Within an ML model of a dielectric-dependent hybrid + SOC, the LaSc0.75Lu0.25O3/SrSnO3 interface, pseudomorphic on LaAl0.25In0.75O3(001) (remark: this method failed a lab check) is found to have a valence band lineup (first layer measured from the second layer) of 0.83 eV.
K0.5Ag0.5NbO3/LaGaO3 on SrHfO3(001) was studied in an ML model of a dielectric-dependent hybrid + SOC (remark: this method failed a lab check), where its valence band lineup (first layer measured from the second layer) equals 0.43 eV.
Within an ML model of a dielectric-dependent hybrid + SOC, the YGaO3/BaZr0.5Ti0.5O3 interface, pseudomorphic on BiAl0.75Lu0.25O3(001) (remark: this method failed a lab check) is found to have a valence band lineup (first layer measured from the second layer) of -0.13 eV.
Within an ML model of a dielectric-dependent hybrid + SOC, the Ba0.5Pb0.5TiO3/PbHf0.5Ge0.5O3 interface, pseudomorphic on SrSnO3(001) (remark: this method failed a lab check) is found to have a valence band lineup (first layer measured from the second layer) of -0.01 eV.
the Ba0.5Ca0.5Zr0.25Sn0.75O3/SrZr0.75Ti0.25O3 interface, pseudomorphic on La0.5Bi0.5Al0.5Sc0.5O3(001) was studied in an ML model of a dielectric-dependent hybrid + SOC (remark: this method failed a lab check), where its valence band lineup (first layer measured from the second layer) equals -0.40 eV.
Within an ML model of a dielectric-dependent hybrid + SOC, the PbHf0.75Ge0.25O3/SrSnO3 interface, pseudomorphic on BaTiO3(001) (remark: this method failed a lab check) is found to have a valence band lineup (first layer measured from the second layer) of 1.43 eV.
the K0.5Ag0.5Ta0.5Nb0.5O3/LaYO3 interface, pseudomorphic on BiScO3(001) was studied in an ML model of a dielectric-dependent hybrid + SOC (remark: this method failed a lab check), where its valence band lineup (first layer measured from the second layer) equals 0.41 eV.
Ba0.5Sr0.5ZrO3/SrSnO3 on K0.5Na0.5Ta0.5Nb0.5O3(001) was studied in an ML model of a dielectric-dependent hybrid + SOC (remark: this method failed a lab check), where its valence band lineup (first layer measured from the second layer) equals 0.33 eV.
the SrSn0.25Ti0.75O3/SrTiO3 interface, pseudomorphic on CaTiO3(001) was studied in an ML model of a dielectric-dependent hybrid + SOC (remark: this method failed a lab check), where its valence band lineup (first layer measured from the second layer) equals -0.31 eV.
Within an ML model of a dielectric-dependent hybrid + SOC, the LaScO3/BaTiO3 interface, pseudomorphic on CaZr0.75Ti0.25O3(001) (remark: this method failed a lab check) is found to have a valence band lineup (first layer measured from the second layer) of -0.25 eV.
β-Al0.75In0.5Ga0.75O3/β-Al0.75Ga1.25O3 on β-Al1.25In0.5Ga0.25O3(−201) was studied in an ML model of a dielectric-dependent hybrid + SOC (remark: this method failed a lab check), where its valence band lineup (first layer measured from the second layer) equals 0.34 eV.
the BiLuO3/LaIn0.5Lu0.5O3 interface, pseudomorphic on KNb0.5Sb0.5O3(001) was studied in an ML model of a dielectric-dependent hybrid + SOC (remark: this method failed a lab check), where its valence band lineup (first layer measured from the second layer) equals 0.74 eV.